Predictions of a model fitted to DFT for real and hypothetical materials (not first-principles results).

compound, space group, method, remark, predicted band gap [eV]
TiCu4Zn, No. 216, ML-r2SCAN meta-GGA, -, 0.00
AgBa2Br5, No. 164, ML-r2SCAN+rVV10, -, 3.32
Si2SeS3, Pm, ML-r2SCAN+rVV10, -, 2.38
W4Ir8Cu3Ge, No. 166, ML-r2SCAN meta-GGA, -, 0.00
Ga3Pt4Hf4, I-43m, ML-r2SCAN meta-GGA, -, 0.00
TaSi3, No. 139, ML-r2SCAN meta-GGA, -, 0.00
PbNiIr2, No. 129, ML-r2SCAN meta-GGA, -, 0.00
La3Ga37Co3Pd18, No. 166, ML-r2SCAN meta-GGA, -, 0.00
ZnSb4O9, No. 13, ML-r2SCAN+rVV10, -, 2.62
Y6SnGe2S3, No. 12, ML-r2SCAN meta-GGA, -, 0.00
NaPrSrSe3, No. 44, ML-r2SCAN+rVV10, 4f levels left out, 1.99
ZnHPTeO6, No. 4, ML-vdW-DF-cx, -, 3.50
Ag4ZnGa, Pnma, ML-r2SCAN meta-GGA, -, 0.00
YAl16Ga15Si2AgAs35, I-42m, ML-r2SCAN+rVV10, -, 1.03
H27C16N7O23, No. 224, ML-r2SCAN+rVV10, -, 3.67
Cs2Li2CaMg4TiTe9, No. 160, ML-r2SCAN+rVV10, -, 0.82